# Neural-network predictions for real and hypothetical materials

glassy Zn0.58Mg0.27Al0.15O1.075 was studied in ML-r2SCAN+rVV10 (remark: a learned potential made the glass), where its Young's modulus equals 101 GPa.

Within ML-r2SCAN+rVV10, glassy Zn0.77Te0.23O1.23 (remark: a learned potential made the glass) is found to have a Young's modulus of 71 GPa.

Within ML-r2SCAN+rVV10, glassy Si0.82La0.13Ba0.05O1.89 (remark: a learned potential made the glass) is found to have a Young's modulus of 63 GPa.

amorphous Se68B32 oxynitride with 54% N was studied in ML-r2SCAN+rVV10 (remark: a learned potential made the glass), where its Young's modulus equals 40.4 GPa.

Within ML-r2SCAN+rVV10, amorphous Hf68Ti28Ge4 oxide (remark: a learned potential made the glass) is found to have a Young's modulus of 140 GPa.

Within ML-r2SCAN+rVV10, amorphous Zr89Al11 oxide (remark: a learned potential made the glass) is found to have a Young's modulus of 142 GPa.

glassy O0.66H0.34 (2.110 g/cm3) was studied in ML-r2SCAN+rVV10 (remark: a learned potential made the glass), where its Young's modulus equals 94 GPa.

Within ML-r2SCAN+rVV10, glassy Al0.75K0.25O1.25 (remark: a learned potential made the glass) is found to have a Young's modulus of 80 GPa.

glassy Sb0.04Se0.96 was studied in ML-r2SCAN+rVV10 (remark: a learned potential made the glass), where its Young's modulus equals 11.9 GPa.

glassy hafnium strontium oxynitride (Sr/(Hf+Sr) = 0.17, N/(N+O) = 0.11) was studied in ML-r2SCAN+rVV10 (remark: a learned potential made the glass), where its Young's modulus equals 127 GPa.

glassy Sn0.09Ge0.07Te0.84 was studied in ML-r2SCAN+rVV10 (remark: a learned potential made the glass), where its Young's modulus equals 21.1 GPa.

amorphous Ca43La32Zr25 was studied in ML-r2SCAN (remark: a learned potential made the glass; the modulus is about 15% above a fully relaxed glass's), where its Young's modulus equals 24.4 GPa.